Estimates, from a fitted model

Table. ML-estimated volume per atom [Å³].
V2KPTe10 = 31.8
cubic AsO (arsenic monoxide) (#225) = 16.42
Mn4Y6SO12 = 14.21
S5P3 = 23.5
MnNaCl3O9 = 14.48
monoclinic SnScF7 (#4) = 14.31
Co3Re6SmPO28 = 15.05
CoGa12Tb4 = 18.43
NK4Ru0.96Tc0.04C5O5Cl = 18.87
Al7Pd3Y = 16.44
Ga2CaSi2 = 20.8
NaN3H8 = 9.27
CoGaBaF7 = 13.27
BaH5C3SeO6 = 11.51
triclinic C12H13Ce2NO6S2 (#2) = 11.41
Ru0.5Fe0.5Te2 = 21.6
MnCrRbF6 = 14.67
V2Co20Er = 11.95
AgYBaS3 = 24.1
Ni3YbO2 = 11.36
TbRbF6 = 16.12
Zr3K6PO4F15 = 15.49
ScSrNaSi2O7 = 12.81
monoclinic Ba5Ge2Te2O13 (#14) = 17.40